Formula, Space group, Method, Highest magnetic moment on any atom [μ_B]
Ca₂Mg₂NiCo₃, "P6₃/mmc, No. 194", ML-r2SCAN, 1.84
BaLaYMoS₆, "P2₁, No. 4", ML-r2SCAN, 1.28
Mg₄Mn₁₆Se₁₅O₅, "C2/m, No. 12", ML-r2SCAN+U, 4.4
Co3Ga, Fm-3m, ML-r2SCAN, 1.96
Cr₄Sb₂O₉, "P3̄c1, No. 165", ML-r2SCAN+U, 2.59
NiHfW₃O₁₂, "P2₁3, No. 198", ML-HSE06, 1.73
RaZnMoF₇, "P2₁/c, No. 14", ML-r2SCAN, 1.71
Mn₂FeRh₃Ge₂, "P4̄m2, No. 115", ML-r2SCAN, 3.71
TiCrSi, "P3̄1m, No. 162", ML-r2SCAN, 2.19
GaMo₃N₅, "Cmcm, No. 63", ML-r2SCAN, 0.54
SrCu(AsO₄)F, "P2₁2₁2₁, No. 19", ML-r2SCAN+U, 0.73
Sc₂CoZnSn₂, "P3m1, No. 156", ML-r2SCAN, 1.47
Mn₈AlSi₁₅O₄₀, "P1, No. 1", ML-r2SCAN+U, 4.2
CoMn₂Mo₂O₅, "R3̄m, No. 166", ML-r2SCAN+rVV10, 3.86
LiFe(SeO4)F, P1, ML-r2SCAN+U, 3.42
Ni₃O₂(BO₃), "Pbam, No. 55", ML-r2SCAN+U, 1.70